Predictions of a model fitted to DFT (not first-principles results)

[ML-r2SCAN, quasi-harmonic to first order] Zn2Ir3Al9 in C2/c: mean linear thermal expansion at 300 K by r2SCAN = 9.3 10⁻⁶/K
[ML-r2SCAN, quasi-harmonic to first order] TmCoC₂ in No. 38: mean linear thermal expansion at 300 K by r2SCAN = 7.2 10⁻⁶/K
[ML-r2SCAN+rVV10, quasi-harmonic to first order] Na3Sb in Fm-3m: mean linear thermal expansion at 300 K by r2SCAN = 39.5 10⁻⁶/K
[ML-r2SCAN, quasi-harmonic to first order] NaC in Pnma: mean linear thermal expansion at 300 K by r2SCAN = 31.9 10⁻⁶/K